Surrogate-model predictions

La(001) on Al2O3(100) (β-gallia structure) / surrogate r2SCAN+rVV10 (remark: this method failed a lab check: a work of adhesion's change between two substrates) / W$_{sep}$ 0.59 J m-2
Sr(001) on GeO$_{2}$(110) (rutile type) / surrogate r2SCAN+rVV10 (remark: this method failed a lab check: a work of adhesion's change between two substrates) / W$_{sep}$ 2.02 J m-2
cubic K$_{2}$O(111)/trigonal MgBr$_{2}$(0001) interface / surrogate r2SCAN+rVV10 / W$_{sep}$ 0.19 J m-2
cubic VRh$_{3}$(111)/cubic Ir(100) interface / surrogate r2SCAN+rVV10 / W$_{sep}$ 5.59 J m-2
tetragonal Ba$_{2}$ZnN$_{2}$(110)/hexagonal SrIn$_{2}$P$_{2}$(0001) interface / surrogate r2SCAN+rVV10 / W$_{sep}$ 1.4 J m-2
tetragonal NbTe$_{4}$(100)/rhombohedral BaNiF$_{6}$(11$\bar{2}$0) interface / surrogate r2SCAN+rVV10 (remark: this method failed a lab check: work of separation) / W$_{sep}$ 0.56 J m-2
Ce(001) on ilmenite-structured MgTiO$_{3}$(0001) / surrogate r2SCAN+rVV10 (remark: this method failed a lab check: a work of adhesion's change between two substrates) / W$_{sep}$ 1.63 J m-2
TiSi$_{2}$(010) [Cmcm]/cubic Ta(110) interface / surrogate r2SCAN+rVV10 / W$_{sep}$ 4.82 J m-2
C2/m Sr2Ru3O10(10-1) on Cmcm Sr3Sn2O7(100) / surrogate r2SCAN+rVV10 (remark: this method failed a lab check: work of separation) / W$_{sep}$ 1.1 J m-2
monoclinic Ga$_{2}$O$_{3}$(100)/monoclinic BiO$_{2}$(11$\bar{1}$) interface / surrogate r2SCAN+rVV10 / W$_{sep}$ 0.59 J m-2
Fm-3m HoTe(100) on Fm-3m NaH(100) / surrogate r2SCAN+rVV10 (remark: this method failed a lab check: work of separation) / W$_{sep}$ 0.35 J m-2
orthorhombic Cu$_{3}$Al(021)/cubic NiAl(110) interface / surrogate r2SCAN+rVV10 / W$_{sep}$ 3.01 J m-2
cubic Nb$_{3}$Sn(100)/cubic Rh(110) interface / surrogate r2SCAN+rVV10 / W$_{sep}$ 5.62 J m-2
orthorhombic Cs$_{2}$S$_{3}$(110)/orthorhombic AgCd$_{2}$GaS$_{4}$(010) interface / surrogate r2SCAN+rVV10 / W$_{sep}$ 0.49 J m-2
cubic Li(110)/cubic TiIr$_{3}$(110) interface / surrogate r2SCAN+rVV10 / W$_{sep}$ 3.38 J m-2
cubic FeRh(111)/hexagonal ZnO(0001)A interface / surrogate r2SCAN+rVV10 (remark: this method failed a lab check: work of separation) / W$_{sep}$ 3.13 J m-2